Surrogate-model predictions for real and hypothetical materials (not calculations).

When Fm-3m YB12(111) on Pbca PdS2(001) is calculated with ML-r2SCAN+rVV10 (remark: this method failed a lab check), the work of separation is 1.30 J/m².

When MgZn2Sn (110) (space group Fm-3m, no. 225) is calculated with an ML model of the study of adsorption in HSE06 (starting from r2SCAN's structures), the adsorption energy of CO by HSE06 is -0.29 eV.